Rough figures, taken from calculations and perturbed at random.

In the approximate r2SCAN (Ansatz, unrelaxed) description of a-Ti0.50(Si,Ge)0.50/Si0.5Ge0.5 interface model 2 with Sb_Ge in plane 4 (site 3, first shell of 1 Ge and 3 Si), the ΔE_seg (bulk reference) is about -0.15 eV.
Within approximate r2SCAN (VASP, relaxed), the ΔE_seg (bulk reference) for B in a void of the film (site 1, with 2 Ti and 4 Si as neighbours) at a contact of amorphous Ti0.50Si0.50 on Si, wide sample 8 comes to -0.54 eV.
For P replacing Si in atomic layer 3 of the interface between amorphous Ti0.50(Si,Ge)0.50 and Si0.5Ge0.5 (site 1, coordinated to 1 Ge and 3 Si, wide sample 10), we find the approximate r2SCAN (VASP, unrelaxed) ΔE_seg (bulk reference) to be about -0.61 eV.
Approximate r2SCAN (Ansatz, unrelaxed, k points: 3) puts the ΔE_seg (bulk reference) for substitutional P on Si site 19, coordinated by 7 Ti and 2 Si, on the film side of the interface between Si and amorphous Ti0.50Si0.50 (wide sample 5) at about -0.8 eV.
Going by approximate r2SCAN (VASP, relaxed, force limit: 0.01), the ΔE_seg (bulk reference) for As_Si at the a-Ti0.50(Si,Ge)0.50/Si0.5Ge0.5 contact (sample 7, plane 3, site 1, neighbours: 3 Ge, 1 Si) should be about -0.6 eV.
Within approximate r2SCAN (VASP, relaxed, force limit: 0.01), the ΔE_seg (bulk reference) for Ga_Si at the a-Ti0.33(Si,Ge)0.67/Si0.5Ge0.5 contact (sample 3, plane 1, site 1, neighbours: 1 Ge, 3 Si) comes to -0.3 eV.
Based on approximate HSE06 + SOC, the ΔE_seg (bulk reference) for Sb for Si in plane 1 (site 1, with 2 Ge and 2 Si as neighbours) at a contact of amorphous Ti0.33(Si,Ge)0.67 on Si0.5Ge0.5, sample 2 is estimated at about -1.16 eV.
System: substitutional Ga on the Ge site coordinated by 5 Ti and 1 Ge (site 1) in an amorphous Ti0.50(Si,Ge)0.50 contact layer on Si0.5Ge0.5 (sample 13); functional: approximate HSE06 + SOC; ΔE_seg (bulk reference): -0.69 eV.
The table lists the approximate HSE06 (VASP, unrelaxed) ΔE_seg (bulk reference) for P_Ge on the film side of the a-Ti0.50(Si,Ge)0.50/Si0.5Ge0.5 contact (sample 4, site 6, neighbors: 7 Ti + 1 Ge + 1 Si) as -1.13 eV.
For a system consisting of Ga for Si in plane 1 (site 1, with 2 Ti and 4 Si as neighbours) at a contact of amorphous Ti0.50Si0.50 on Si, sample 6, the approximate HSE06 + SOC ΔE_seg (bulk reference) is about -1.0 eV.
The predicted ΔE_seg (bulk reference) for the B-doped a-Ni0.50Si0.50/Si contact (sample 3, dopant on Si site 1 in plane 1, with 4 Si neighbors), using approximate HSE06 (Ansatz, unrelaxed, k points: 3), is about -0.50 eV.
At the approximate HSE06 + SOC level, the ΔE_seg (bulk reference) for the Sb-doped a-Mo0.33Si0.67/Si contact (sample 2, dopant on Si site 4 in plane 3, with 4 Si neighbors) is -0.69 eV.
The approximate HSE06 + SOC number for the ΔE_seg (bulk reference) of the P-for-Si substitution at plane 3, site 1 (4-fold coordinated by Si) in wide sample 1 of the a-Ti0.50Si0.50-on-Si contact is -0.2 eV.
Question: For the B-doped a-Ti0.50Si0.50/Si contact (sample 14, dopant on Si site 4 in plane 4, with 4 Si neighbors), what is the ΔE_seg (bulk reference) in approximate HSE06 (VASP, unrelaxed, k points: 2)? Answer: -0.66 eV.
If approximate HSE06 + SOC is used for Al for Si in plane 1 (site 1, with 2 Ge and 2 Si as neighbours) at a contact of amorphous Ti0.50(Si,Ge)0.50 on Si0.5Ge0.5, sample 13, the resulting ΔE_seg (bulk reference) is -0.4 eV.
